ML-r2SCAN meta-GGA predicts that BeV4Zn2O13 in Cm, #8 has a density of 3.82 g/cc.
ML-r2SCAN meta-GGA predicts that CrRuIr4 in C2/m, #12 has a density of 18.4 g/cc.